Estimated by a model fitted to DFT

{"formula": "TaN(10-11) (P-62m) with a hexagonal NbN(10-10) overlayer", "xc": "ML-r2SCAN+rVV10", "W_sep [J/m²]": 2.1}
{"formula": "R-3m PdCoO2(0001) on Pbam Ca2SnO4(010)", "xc": "ML-r2SCAN+rVV10", "remark": "this method failed a lab check: work of separation", "W_sep [J/m²]": 2.5}
{"formula": "ZrPtGe(001) with a Sn(110) overlayer", "xc": "ML-r2SCAN+rVV10", "W_sep [J/m²]": 2.3}
{"formula": "Cu3AsS4(110) with a LiO(10-12) overlayer", "xc": "ML-r2SCAN+rVV10", "W_sep [J/m²]": 0.7}
{"formula": "PdTe(10-10) with a Co2MnGa(110) overlayer", "xc": "ML-r2SCAN+rVV10", "W_sep [J/m²]": 2.3}
{"formula": "SnSe(100) (Pnma) with a Sr(10-10) overlayer", "xc": "ML-r2SCAN+rVV10", "remark": "this method failed a lab check: work of separation", "W_sep [J/m²]": 1}
{"formula": "PrMg2(111) with an AlTi4N3(0001) overlayer", "xc": "ML-r2SCAN+rVV10", "W_sep [J/m²]": 2.7}
{"formula": "C2/m TaAs2(20-1) on I-42d ZnCN2(110)", "xc": "ML-r2SCAN+rVV10", "remark": "this method failed a lab check: work of separation", "W_sep [J/m²]": 0.7}
{"formula": "BeSe(110) with a TaB(001) overlayer", "xc": "ML-r2SCAN+rVV10", "remark": "this method failed a lab check: work of separation", "W_sep [J/m²]": 1.4}
{"formula": "PdCu3(100) with a Ru(0001) overlayer", "xc": "ML-r2SCAN+rVV10", "W_sep [J/m²]": 4}
{"formula": "ZnCl2(110) with a RbN3(101) overlayer", "xc": "ML-r2SCAN+rVV10", "W_sep [J/m²]": 0.7}
{"formula": "Pnma IrSi(011) on P6/mmm YSi2(11-20)", "xc": "ML-r2SCAN+rVV10", "W_sep [J/m²]": 2.3}
{"formula": "P21212 Pd7Se4(100) on Pna21 CdP2(100)", "xc": "ML-r2SCAN+rVV10", "remark": "this method failed a lab check: work of separation", "W_sep [J/m²]": 1.6}
{"formula": "Nb(100) with a Zn(0001) overlayer", "xc": "ML-r2SCAN+rVV10", "W_sep [J/m²]": 3.1}
{"formula": "tetragonal YSi2(103) with an As(0001) overlayer", "xc": "ML-r2SCAN+rVV10", "W_sep [J/m²]": 0.7}
{"formula": "SrF2(110) with a Cu2GeTe3(010) overlayer", "xc": "ML-r2SCAN+rVV10", "remark": "this method failed a lab check: work of separation", "W_sep [J/m²]": 0.4}
{"formula": "In(101) with a LuS(100) overlayer", "xc": "ML-r2SCAN+rVV10", "W_sep [J/m²]": 1.1}
{"formula": "P-6m2 WC(10-11) on P63/mmc BaAgP(0001)", "xc": "ML-r2SCAN+rVV10", "remark": "this method failed a lab check: work of separation", "W_sep [J/m²]": 0.8}
{"formula": "Ir2P(111) with a ZrB12(111) overlayer", "xc": "ML-r2SCAN+rVV10", "W_sep [J/m²]": 4}
{"formula": "AuZn(111) with a ZrTe(11-20) overlayer", "xc": "ML-r2SCAN+rVV10", "W_sep [J/m²]": 1.7}
{"formula": "NbBO4(110) with a MnGa(001) overlayer", "xc": "ML-r2SCAN+rVV10", "remark": "this method failed a lab check: work of separation", "W_sep [J/m²]": 2.1}
{"formula": "IrGe4(0001) with a Fe3C(010) overlayer", "xc": "ML-r2SCAN+rVV10", "W_sep [J/m²]": 3.3}
{"formula": "Ho(0001) with a SrPd5(0001) overlayer", "xc": "ML-r2SCAN+rVV10", "W_sep [J/m²]": 4.5}
{"formula": "CoSi2(110) with an IrO2(101) overlayer", "xc": "ML-r2SCAN+rVV10", "W_sep [J/m²]": 3.7}